Machine-learning estimates for real and hypothetical materials:

When Ca₂Mn₃O₈ (calcium manganese oxide) (space group C2/m) is calculated with ML-r²SCAN+U, the predicted energy gap is 2.16 eV.

We ran ML-r²SCAN+U and HSE06 on SrCa₃Mn₈O₁₆ (strontium calcium manganese oxide) (space group Pm) and found that its electronic contribution to the dielectric constant is 4.83.

We ran ML-r²SCAN on intermetallic La₃Sc₃Pd₂Au (space group P6̄2m) and found that its bulk modulus is 64 GPa.

When a MoAl₅ contact on Si (001), with interfacial Mg is calculated with ML-r²SCAN with HSE06 band edges (remark: this method failed a lab check), the Schottky barrier Φ_n is 0.39 eV.

We ran an ML model of a learned potential on Ge–Sr–O glass (30.3 at.% Ge, 4.5 at.% Sr and 65.2 at.% O) and found that its mass density is 3.53 g/cm^3.

We ran ML-r²SCAN+rVV10 on a learned potential's paths on magnesium vacancy hopping in magnesium dibromide (MgBr₂) (space group Pnma) (ion charge: 2, path: the easiest) and found that its migration energy ΔE_m is 0.66 eV.

When MgInGaSeS₃ (space group P1) is calculated with ML-HSE06, the electronic contribution to the dielectric constant is 4.97.

We ran ML-r²SCAN on a learned potential's paths on sulfur vacancy hopping in TiTeS (space group Immm) (path: the easiest) and found that its migration energy ΔE_m is 1.27 eV.

When a missing hydrogen atom (v_{H}) in Bi(HTeO₃)(TeO₃) (space group Cc) is calculated with ML-HSE06 (remark: further charges may be stable), the (+1/0) donor level above the valence band is 0.52 eV.

We ran ML-r²SCAN on the amorphous SiO₂/HfO₂ interface modified by an oxide layer of 75 at.% Ba and 25 at.% Pa on a cation basis (remark: a learned potential made the glass; this method failed a lab check; the HfO2 is largely crystalline) and found that its threshold voltage shift is -1.038 V.

We ran ML-r²SCAN on a dilute Ru solute in In (space group I41/amd) and found that its dissolution energy from the elemental solute is 1.17 eV.

We ran ML-r²SCAN+U on Co2FeF6 (space group P42/mnm) (at 300 K) and found that its lattice thermal conductivity κ_pure of isotopically pure material is 8.3 W/(m·K).

When MgMn₂As₂ (magnesium manganese arsenide) (space group P3̄m1) is calculated with ML-r²SCANh, the electronic contribution to the dielectric constant is 10.1.

We ran ML-r²SCAN+U and HSE06 on Sr3TiCoO6 (space group C2/c) and found that its electronic contribution to the dielectric constant is 4.01.

When amorphous Zr90Ta5Al5 oxide is calculated with ML-r²SCAN (remark: a learned potential made the glass), the low-frequency dielectric constant is 23.4.

We ran ML-r²SCAN with hybrid band edges on amorphous P0.8Ca0.2O2.2 on monolayer MoS2 (remark: a learned potential made the glass; this method failed a lab check) and found that its E_c(insulator) - E_c(semiconductor) is 3.15 eV.